ML-r²SCAN gives CaSc₃S₄ in Imma a lowest plasmon energy ħω_pl of 2.1 eV.
ML-r²SCAN predicts that ordered Zr₁.₅Ti₀.₅Zn in P4/mmm has a lowest plasmon energy ħω_pl of 15.7 eV.
ML-r²SCAN predicts that Ta₂Co₃Al in P6₃/mmc has a lowest plasmon energy ħω_pl of 20.3 eV.
ML-r²SCAN predicts that Er₂ZrPt₂ in P4/mbm has a lowest plasmon energy ħω_pl of 13.0 eV.
ML-r²SCAN predicts that SiPtZnAl in P4mm has a lowest plasmon energy ħω_pl of 17.8 eV.
ML-r²SCAN predicts that Ba9Co6Ge20Pd35 in R3m has a lowest plasmon energy ħω_pl of 12.1 eV.
ML-r²SCAN predicts that Ca₂₄Hf₇TaNi₈ in Pmm2 has a lowest plasmon energy ħω_pl of 10.4 eV.
ML-r²SCAN gives Y₅RuSn₄ in P4/mmm a lowest plasmon energy ħω_pl of 13.5 eV.
ML-r²SCAN predicts that La₃Mg₆Ga₃Cu₄P₃Au₆ in P4/nmm has a lowest plasmon energy ħω_pl of 13.0 eV.
ML-r2SCAN+rVV10 predicts that Mg₃Be₉Tl₃GaAs₈ in Amm2 has a lowest plasmon energy ħω_pl of 15.4 eV.
ML-r²SCAN predicts that Ti2Mg6Zn3 in P-62m has a lowest plasmon energy ħω_pl of 12.7 eV.
ML-r²SCAN gives Ti₅Al₆Sb₄P₄ in C2/m a lowest plasmon energy ħω_pl of 18.3 eV.
ML-r²SCAN gives Ba₇Ca₂₈MgZn₃₆Rh₂ in P4mm a lowest plasmon energy ħω_pl of 10.2 eV.
ML-r²SCAN predicts that YbCa₄In in F4̄3m has a lowest plasmon energy ħω_pl of 9.3 eV.
ML-r²SCAN gives GaSiGeSb₃ in Pm3̄m a lowest plasmon energy ħω_pl of 15.0 eV.
ML-r²SCAN gives Mn2AlB2 in Cmmm a lowest plasmon energy ħω_pl of 21.2 eV.
ML-r²SCAN predicts that Zr₂Ca₂Cu in P4₂/mnm has a lowest plasmon energy ħω_pl of 11.7 eV.
ML-r²SCAN gives InTa₈Al₂ in C2/m a lowest plasmon energy ħω_pl of 20.4 eV.
ML-r²SCAN gives CaIrGaGe in Cmc21 a lowest plasmon energy ħω_pl of 15.4 eV.
ML-r²SCAN predicts that Sc₁₀SiIr₂Au₇ in I2₁2₁2₁ has a lowest plasmon energy ħω_pl of 12.6 eV.
ML-r²SCAN predicts that BaPd3S4 in Pm-3n has a lowest plasmon energy ħω_pl of 15.8 eV.
ML-r²SCAN gives TiLaPt₂Ge₂ in P3̄m1 a lowest plasmon energy ħω_pl of 14.5 eV.
ML-r2SCAN+rVV10 predicts that Ti₂CaBi₅ in Cmmm has a lowest plasmon energy ħω_pl of 14.6 eV.
ML-r²SCAN predicts that Be₉Bi₂Al in P4/mmm has a lowest plasmon energy ħω_pl of 16.7 eV.